Surrogate-model predictions

We ran ML-predicted r2SCAN+rVV10 on the rhombohedral LaCuO3 (11-20)/tetragonal Zr5Te4 (100) interface and found that its ideal work of separation is 3.6 J m⁻².
We ran ML-predicted r2SCAN+rVV10 on IrO2 (101) (rutile type) covered by Ni (111) (remark: this method has passed no lab check, and failed one on pairs that react) and found that its ideal work of separation is 3.1 J m⁻².
When Pm-3m ScPt(111) on F-43m GaAs(111)B is calculated with ML-predicted r2SCAN+rVV10 (remark: this method failed a lab check: work of separation), the ideal work of separation is 2.2 J m⁻².
We ran ML-predicted r2SCAN+rVV10 on P63/mcm Sc5Si3(0001) on P63/mmc YSF(0001) (remark: this method failed a lab check: work of separation) and found that its ideal work of separation is 1.6 J m⁻².
We ran ML-predicted r2SCAN+rVV10 on the hexagonal Ti2AlC (0001)/orthorhombic CoB (110) interface and found that its ideal work of separation is 5.4 J m⁻².
When N-ended TaN (11−21) (ε-TaN structure) covered by Mo (110) is calculated with ML-predicted r2SCAN+rVV10 (remark: this method has passed no lab check, and failed one on pairs that react), the ideal work of separation is 3.8 J m⁻².
When the B2 VTc (110)/tetragonal Mo5Ge3 (110) interface is calculated with ML-predicted r2SCAN+rVV10, the ideal work of separation is 4.9 J m⁻².
We ran ML-predicted r2SCAN+rVV10 on the cubic LaRh2 (111)/monoclinic V2O5 (001) interface (remark: this method failed a lab check: work of separation) and found that its ideal work of separation is 2.9 J m⁻².